According to ML-DFT-r2SCAN, ZrNiIn [P-62m] has a lowest energy among non-FM spin configurations, referenced to FM of -2 meV per magnetic atom.
According to ML-DFT-r2SCAN, a neutral Co vacancy (V<sub>Co</sub>) in B<sub>4</sub>C<sub>3</sub>Co<sub>4</sub>La<sub>3</sub> [I4/mmm, No. 139] (Co-rich) has a formation energy of the unrelaxed defect of 1.23 eV.
At the ML-DFT-r2SCAN level, LuNOZn [Pca2<sub>1</sub>, No. 29] shows a ⟨ħω_LO⟩ of 63.3 meV.
At the ML-DFT-r2SCAN level, a neutral Rh vacancy in Sr2In9Sn4Rh10 [Pma2] shows a total magnetic moment difference (cell with one vacancy minus perfect cell) of 0.002 μ_B.
According to ML-DFT-r2SCAN, Al<sub>10</sub>Co<sub>8</sub>Mn<sub>3</sub>Zr<sub>18</sub> [Cmcm, No. 63] has a volume-normalized absorption cross section of a small nanosphere in water (400–700 nm) of 13.0 μm²/μm³.
At the ML-DFT-r2SCAN level, AgCa<sub>4</sub>Mg<sub>3</sub> [P4/mmm, No. 123] shows a volume-normalized absorption cross section of a small nanosphere in water (700–1350 nm) of 7.06 μm²/μm³.
At the ML-DFT-HSE06 level, Ga<sub>3</sub>Mn<sub>3</sub>S<sub>7</sub>TeTi [I4/mcm, No. 140] shows an estimated E<sub>g</sub>^SOC of 1.12 eV.
According to ML-DFT-r2SCAN, Lu2ZrNbN [P4/mmm] has a bare Drude plasma energy of 3.31 eV.
At the ML-DFT-r2SCAN level, SbSnTa [P6<sub>3</sub>/mmc, No. 194] shows an Im ε<sub>inter</sub> at ħω = 1.25 eV of 24.0.
According to ML-r²SCAN+U shifted to the HSE06 gap, Ca<sub>2</sub>Mn<sub>3</sub>O<sub>24</sub>P<sub>6</sub>W [P1, No. 1] has a real refractive index (589 nm) of 1.90.
At the ML-DFT-r2SCAN level, CuO<sub>6</sub>Sc<sub>3</sub> [R-3, No. 148] (at 300 K) shows a volumetric heat capacity at constant volume of 2.81 MJ/(m³ K).
According to ML-DFT-r2SCAN, TmCu4AgB2Au3 [Ima2] has an interband ε<sub>2</sub> averaged over 800–2500 nm of 44.9.